Estimated by a model fitted to DFT

We ran ML-estimated HSE06 on the Cu-F pair (Cu_i–F_i) in m-HfO2 (remark: shallow levels aren't counted) and found that its donor level (0/+1) above E_v is 2.62 eV.

We ran ML-estimated HSE06 on C on Sn's site next to Lu on Sn's site in rutile SnO2 (P42/mnm) (remark: shallow levels aren't counted) and found that its donor level (0/+1) above E_v is 0.63 eV.

When interstitial F next to interstitial Si in diamond cubic Si (Fd-3m) is calculated with surrogate HSE06 (remark: shallow levels aren't counted), the transition level (-1/+1) above E_v is 0.96 eV.

When Ti on Al's site next to interstitial H in wurtzite AlN (P63mc) is calculated with surrogate HSE06 (remark: shallow levels aren't counted), the transition level (0/+2) above E_v is 2.3 eV.

When the Sc-O pair (Sc_Mg–O_i) in magnesium oxide MgO (Fm-3m) is calculated with estimated HSE06 (remark: shallow levels aren't counted), the double donor level (+1/+2) above E_v is 0.13 eV.

When the C-vacancy pair (CO–VAl) in sapphire (Al2O3) is calculated with estimated HSE06 (remark: shallow levels aren't counted), the transition level (-3/-1) above E_v is 4.65 eV.

When Be on Hf's site next to Te on O's site in HfSiO4 (I41/amd) is calculated with ML-predicted HSE06 (remark: shallow levels aren't counted), the triple donor level (+2/+3) above E_v is 0.59 eV.

When the Sn-W pair (SnGa–WGa) in wurtzite GaN is calculated with estimated HSE06 (remark: shallow levels aren't counted), the double donor level (+1/+2) above E_v is 2.52 eV.

When Na on B's site next to interstitial Cl in h-BN (P63/mmc) is calculated with ML-predicted HSE06 (remark: shallow levels aren't counted), the donor level (0/+1) above E_v is 0.99 eV.

When the C-Li pair (CO–LiSi) in alpha-quartz SiO2 is calculated with surrogate HSE06 (remark: shallow levels aren't counted), the transition level (-3/-1) above E_v is 6.3 eV.

When the Al-Zn pair (AlSi–ZnSi) in sinoite (Si2N2O) is calculated with ML-estimated HSE06 (remark: shallow levels aren't counted), the double acceptor level (-2/-1) above E_v is 1.85 eV.

We ran ML-estimated HSE06 on the N-Mn pair (N_Si–Mn_i) in 4H-SiC (remark: shallow levels aren't counted) and found that its triple donor level (+2/+3) above E_v is 0.19 eV.

We ran ML-estimated HSE06 on the N-vacancy pair (NO–VHf) in hafnium zirconium oxide HfZrO4 (Pc) (ordered alloy structure) (remark: shallow levels aren't counted) and found that its acceptor level (-1/0) above E_v is 2.72 eV.

When K on Si's site next to Sn on Ge's site in zinc-blende SiGe (F-43m) (an ordered alloy) is calculated with ML-HSE06 (remark: shallow levels aren't counted), the double acceptor level (-2/-1) above E_v is 0.95 eV.

When the Na-vacancy pair (NaSi–VSi) in β-Si3N4 is calculated with ML-estimated HSE06 (remark: shallow levels aren't counted), the transition level (-7/-6) above E_v is 4.3 eV.

We ran surrogate HSE06 on the Sn-N pair (Sn_Ge–N_i) in α-Ge (remark: shallow levels aren't counted) and found that its acceptor level (-1/0) above E_v is 0.67 eV.